{"formula": "Li2BeGeS4", "sg": "No. 7", "xc": "ML-r²SCAN", "remark": "without LO-TO splitting", "highest zone-center phonon [cm⁻¹]": 529}
{"formula": "TiWTe4", "sg": "No. 31", "case": "(010) surface plane", "xc": "ML-r²SCAN", "surface energy [J/m²]": 0.08}
{"formula": "a-Ge-Y-Al-O (cation ratio Ge:Y:Al = 64:30:6)", "xc": "ML-r2SCAN with HSE06's shift", "remark": "a learned potential made the glass; this method failed a lab check", "estimated Tauc gap [eV]": 4.71}
{"formula": "ReTeSe", "sg": "F-43m", "case": "(110) surface, from the bulk band edges", "xc": "ML-r²SCAN", "ionization energy [eV]": 4.75}
{"formula": "ordered Mg0.5Zn0.5S", "sg": "No. 26", "case": "iron at the magnesium position (Fe_Mg), growth conditions giving the lowest defect formation energy", "xc": "ML-r2SCAN with HSE06 band edges", "remark": "further charges may be stable", "formation energy with Fermi level in mid gap [eV]": 0.18}
{"formula": "HfTi3In2Fe2Co", "sg": "P-6m2", "xc": "ML-r²SCAN", "bulk modulus [GPa]": 120}
{"formula": "CdZn2Te3", "sg": "No. 9", "xc": "ML-DD-RSH-CAM with spin-orbit coupling", "estimated band gap [eV]": 2.10}
{"formula": "Nb on diamond(110)", "xc": "ML-r2SCAN with HSE06 band edges", "remark": "this method failed a lab check", "electron barrier [eV]": 4.41}